* MoSe2 monolayer in contact with Pd(100): ML-r2SCAN+rVV10 unrelaxed work of adhesion 1.46 J/m²
* PtSe2 monolayer in contact with MoSi2(110): ML-r2SCAN+rVV10 unrelaxed work of adhesion 1.13 J/m²
* h-BN monolayer in contact with Pt3Sn(111): ML-r2SCAN+rVV10 unrelaxed work of adhesion 0.42 J/m²
* monolayer WSi2N4 on Ti2CCl2: ML-r2SCAN+rVV10 unrelaxed work of adhesion 0.29 J/m²
* GeSe monolayer in contact with Cu(110): ML-r2SCAN+rVV10 unrelaxed work of adhesion 1.83 J/m²
* MoTe2 monolayer in contact with NiTe2: ML-r2SCAN+rVV10 unrelaxed work of adhesion 0.31 J/m²
* phosphorene monolayer in contact with Pt3Sn(111): ML-r2SCAN+rVV10 unrelaxed work of adhesion 2.09 J/m²
* SnSe2 monolayer in contact with Au(100): ML-r2SCAN+rVV10 unrelaxed work of adhesion 0.96 J/m²
* MoSSe monolayer (S side down) in contact with Tl(0001): ML-r2SCAN+rVV10 unrelaxed work of adhesion 0.53 J/m²
* monolayer PbI2 on Mo(110): ML-r2SCAN+rVV10 unrelaxed work of adhesion 2.13 J/m²
* MoSi2N4 monolayer in contact with 1T-TaS2: ML-r2SCAN+rVV10 unrelaxed work of adhesion 0.31 J/m²
* arsenene monolayer in contact with Co(0001): ML-r2SCAN+rVV10 unrelaxed work of adhesion 1.54 J/m²
* monolayer MoTe2 on Au(111): ML-r2SCAN+rVV10 unrelaxed work of adhesion 0.77 J/m²
* Sb2Te3 monolayer in contact with Pd(110): ML-r2SCAN+rVV10 unrelaxed work of adhesion 2.59 J/m²
* GaS monolayer in contact with TiN(110): ML-r2SCAN+rVV10 unrelaxed work of adhesion 1.87 J/m²
* SnS monolayer in contact with VS2: ML-r2SCAN+rVV10 unrelaxed work of adhesion 0.40 J/m²
* monolayer BiOBr on AuAl2(111): ML-r2SCAN+rVV10 unrelaxed work of adhesion 0.33 J/m²
* MoS2 monolayer in contact with VN(100): ML-r2SCAN+rVV10 unrelaxed work of adhesion 0.68 J/m²
* BiOBr monolayer in contact with NiSi2(111): ML-r2SCAN+rVV10 unrelaxed work of adhesion 0.27 J/m²
* MoSe2 monolayer in contact with NbSe2: ML-r2SCAN+rVV10 unrelaxed work of adhesion 0.32 J/m²
* HfS2 monolayer in contact with Cu(100): ML-r2SCAN+rVV10 unrelaxed work of adhesion 1.08 J/m²
* monolayer phosphorene on Zn(10-10): ML-r2SCAN+rVV10 unrelaxed work of adhesion 0.51 J/m²
* MoSi2N4 monolayer in contact with Pb(110): ML-r2SCAN+rVV10 unrelaxed work of adhesion 0.29 J/m²
* BiOBr monolayer in contact with Sc(0001): ML-r2SCAN+rVV10 unrelaxed work of adhesion 1.64 J/m²
* InSe monolayer in contact with PdTe2: ML-r2SCAN+rVV10 unrelaxed work of adhesion 0.28 J/m²
* PtTe2 monolayer in contact with Pd(111): ML-r2SCAN+rVV10 unrelaxed work of adhesion 1.93 J/m²
* ZrSe3 monolayer in contact with TiTe2: ML-r2SCAN+rVV10 unrelaxed work of adhesion 0.28 J/m²
* BiOCl monolayer in contact with ZrTe2: ML-r2SCAN+rVV10 unrelaxed work of adhesion 0.21 J/m²
* arsenene monolayer in contact with TaN(110): ML-r2SCAN+rVV10 unrelaxed work of adhesion 3.05 J/m²
* BiOI monolayer in contact with Os(0001): ML-r2SCAN+rVV10 unrelaxed work of adhesion 0.67 J/m²
* monolayer TiS3 on Rh(111): ML-r2SCAN+rVV10 unrelaxed work of adhesion 2.44 J/m²
* monolayer WSe2 on PtTe: ML-r2SCAN+rVV10 unrelaxed work of adhesion 0.33 J/m²